Machine-learning estimates, not calculations

Si (silicon), substitutional N atom neighboring the vanadium interstitial by ML-predicted HSE06 → binding energy (positive if they attract) (N_Si(-1) + vanadium_i(+1) → N_Si–vanadium_i(0)) 2.27 eV
cubic C (carbon) (space group Fd-3m), C_i-Cl_i complex by surrogate HSE06 → binding energy (positive if they attract) (C_i(0) + Cl_i(0) → C_i–Cl_i(0)) 4.43 eV
GaP (gallium(III) phosphide), Sr_Ga-F_i complex by surrogate HSE06 → binding energy (positive if they attract) (Fermi level at the valence band's top) 0.74 eV
alpha-quartz GeO2 (space group P3121), S on O's site next to Zn on Ge's site by surrogate HSE06 → binding energy (positive if they attract) (S_O(+1) + Zn_Ge(0) → S_O–Zn_Ge(+1)) 3.67 eV
AlN (aluminum nitride), C_N-Zn_Al complex by ML-estimated HSE06 → binding energy (positive if they attract) (C_N(+4) + Zn_Al(0) → C_N–Zn_Al(+4)) 3.58 eV
2H-molybdenum(IV) sulfide, Se_S-Li_i complex by estimated HSE06 → binding energy (positive if they attract) (Se_S(0) + Li_i(+1) → Se_S–Li_i(+1)) -0.08 eV
wurtzite BeO (space group P63mc), S on O's site next to Zr on Be's site by ML-estimated HSE06 → binding energy (positive if they attract) (S_O(0) + Zr_Be(-2) → S_O–Zr_Be(-2)) 1.47 eV
m-zirconium oxide, Ni_Zr-W_Zr complex by ML-estimated HSE06 → binding energy (positive if they attract) (Ni_Zr(-3) + W_Zr(-1) → Ni_Zr–W_Zr(-4)) -0.1 eV